Estimated by a model fitted to DFT

1. monoclinic HfO2, nearest-neighbor pair of substitutional tantalum on the hafnium sublattice and silver in place of one hafnium atom: ML-predicted HSE06 association energy for Ag_Hf(-3) + Ta_Hf(0) → Ag_Hf–Ta_Hf(-3) 0.23 eV